| Compound | Functional | Remark | Mass density [g/cm^3] |
|---|---|---|---|
| 58.3HfO2-19Lu2O3-22.6SiO2 glass (mol%) | ML-r2SCAN+rVV10 | a learned potential made the glass | 8.1 |
| amorphous Ga42Sb39S19 | ML-r2SCAN+rVV10 | a learned potential made the glass | 5.2 |
| amorphous In66Ga17Te11Al6 oxide | ML-r2SCAN+rVV10 | a learned potential made the glass | 6.3 |
| 65.2ZrO2-26.1TiO2-4.9Y2O3-3.8La2O3 glass (mol%) | ML-r2SCAN+rVV10 | a learned potential made the glass | 5.2 |
| Ag40Ge22Si38 glass | ML-r2SCAN+rVV10 | a learned potential made the glass | 6.3 |
| 64TeO2-27SiO2-9TiO2 glass (mol%) | ML-r2SCAN+rVV10 | a learned potential made the glass | 4.7 |
| amorphous Sr94Ca6 oxynitride with 52% N | ML-r2SCAN+rVV10 | a learned potential made the glass | 4.0 |
| 83ZrO2-17Sc2O3 glass (mol%) | ML-r2SCAN+rVV10 | a learned potential made the glass | 5.1 |
| amorphous Sb22Ge14Se29Te35 | ML-r2SCAN+rVV10 | a learned potential made the glass | 5.3 |
| 53SiO2-28CaO-19MgO glass (mol%) | ML-r2SCAN+rVV10 | a learned potential made the glass | 2.7 |
| Hf0.57Y0.26Zr0.17O0.803N0.712 glass | ML-r2SCAN+rVV10 | a learned potential made the glass | 7.9 |
| 31.6Ga2O3-53.9SnO2-14.5MgO glass (mol%) | ML-r2SCAN+rVV10 | a learned potential made the glass | 5.8 |
| amorphous In14Ga68Se18 | ML-r2SCAN+rVV10 | a learned potential made the glass | 5.6 |
| 67MgO-33HfO2 glass (mol%) | ML-r2SCAN+rVV10 | a learned potential made the glass | 5.8 |
| amorphous Ta20S49Se31 | ML-r2SCAN+rVV10 | a learned potential made the glass | 4.8 |
| As21Ba23Ge18Se38 glass | ML-r2SCAN+rVV10 | a learned potential made the glass | 4.9 |
| amorphous Ta71Si26Al3 oxide | ML-r2SCAN+rVV10 | a learned potential made the glass | 6.0 |
| Ge18Sb10Se72 glass | ML-r2SCAN+rVV10 | a learned potential made the glass | 4.4 |
| amorphous Ta35Cu34Hf31 oxide | ML-r2SCAN+rVV10 | a learned potential made the glass | 8.0 |
| Ge15Sb6Te66Se13 glass | ML-r2SCAN+rVV10 | a learned potential made the glass | 5.4 |
| Ge41Si5S40Sc14 glass | ML-r2SCAN+rVV10 | a learned potential made the glass | 3.6 |
| amorphous Fe33W34Zr33 | ML-DFT-r2SCAN | a learned potential made the glass | 10.9 |
| 45HfO2-36.7ZrO2-18.3Al2O3 glass (mol%) | ML-r2SCAN+rVV10 | a learned potential made the glass | 6.6 |
| amorphous B73Sr27 oxide | ML-r2SCAN+rVV10 | a learned potential made the glass | 3.0 |